Estimates only: a machine-learned model predicted what each named method would give, and no value below is a calculation or measurement. Some random noise has been added.

The entry for a film of Ag(001) on Al-ended Ti2AlN(0001) (211 MAX structure) with an amount of B equivalent to 0.45 ML at the interface (remark: not checked against measurements) records the estimated r2SCAN relaxed work of separation as 0.97 J/m2.
The estimated r2SCAN result for the relaxed work of separation of a film of Ru(0001) on MoO2(010) (tugarinovite structure) with 8.7e14 atoms/cm² of Cl at the interface (remark: not checked against measurements) is 0.04 J/m².
Q: What is the estimated r2SCAN work of separation (relaxed, with the impurity staying on whichever surface gives the lower energy) for LaInO3(100) (orthorhombic perovskite structure) coated with V(110), with 6.4 atoms/nm² of H at the boundary (remark: not checked against measurements)? A: 2.4 J/m².
For the TiN(001)-on-TiSi2(001) (C49 structure) interface carrying H at an areal density of 5.3 nm^-2 (remark: not checked against measurements), we find the estimated r2SCAN relaxed separation work (lower of the values for leaving the impurity on the film or on the substrate) to be 0.69 J/m².
For an interface holding 0.75 ML of Cl between Rh(001) and δ-MoN-type MoN(10-11) (remark: not checked against measurements), the work of separation (relaxed separated slabs minus the joined interface, per unit area, with the impurity on its preferred side) at the estimated r2SCAN level of theory is about 1.1 J/m2.
For a system consisting of Ir(001) on Li2SiO3(100) (lithium metasilicate structure) with N at a dose of 6.0e14 cm^-2 where the two meet (remark: not checked against measurements), the estimated r2SCAN film-substrate work of separation (including relaxation, with the impurity remaining on the surface where it is more stable) is 0.06 J/m2.
Estimated r2SCAN+rVV10 puts the work of separation (relaxed separated slabs minus the joined interface, per unit area, with the impurity on its preferred side) for MgO(110) (rock salt structure) covered first with 7.2e14 atoms/cm² of Zr and then with Ru(0001) (remark: this method failed a lab check: a work of adhesion's change between two substrates) at about 3.06 J/m2.
Result for Pd(001) in contact with rutile-type SnO2(110) across an interface containing B at an areal density of 11.6 nm^-2 (remark: this method failed a lab check: a work of adhesion's change between two substrates), estimated r2SCAN+rVV10 level, work of separation (relaxed separated slabs minus the joined interface, per unit area, with the impurity on its preferred side): 2.13 J/m².
Estimated r2SCAN+rVV10 relaxed separation work for Nb(110) on SrO-ended cubic perovskite-type SrTiO3(001) with N at a coverage of 0.45 ML where the two meet (remark: this method failed a lab check: a work of adhesion's change between two substrates): 1.5 J/m².
Question: For an interface holding C impurities at 4.5e14 cm⁻² between Cr(110) and rock salt-type KCl(110) (remark: this method failed a lab check: a work of adhesion's change between two substrates), what is the separation energy per unit area (after relaxation, impurity kept on the side that minimizes the energy) in estimated r2SCAN+rVV10? Answer: 0.3 J/m2.
For the Au(001)/V-ended VB2(0001) (aluminium diboride structure) stack with Cl at 2.2 atoms per nm² between the layers (remark: not checked against measurements), estimated r2SCAN gives the impurity-modified work of separation as about 2.53 J/m2.
For Sn(100) on rock salt-type ZrN(001) with O at a dose of 8.6e14 cm^-2 between them (remark: this method has passed no lab check, and failed one on pairs that react), the relaxed separation energy per unit area expected from estimated r2SCAN+rVV10 is 0.6 J/m2.
